a-Ti0.7Nb0.3O1.56N0.39 on top of gallium nitride
functional: ML-r2SCAN with hybrid band edges
remark: a learned potential made the glass; this method failed a lab check
conduction band offset (barrier for electrons): 0.25 eV

a-ScPrO3 on top of gallium nitride
functional: ML-r2SCAN with hybrid band edges
remark: a learned potential made the glass; this method failed a lab check; 4f levels left out
conduction band offset (barrier for electrons): 1.61 eV

a-HfSiO4 on top of 1L molybdenum disulfide
functional: ML-r2SCAN with hybrid band edges
remark: a learned potential made the glass; this method failed a lab check
conduction band offset (barrier for electrons): 2.54 eV

a-MgO0.86N0.1 on top of 1L tungsten diselenide
functional: ML-r2SCAN with hybrid band edges
remark: a learned potential made the glass; this method failed a lab check
conduction band offset (barrier for electrons): 1.95 eV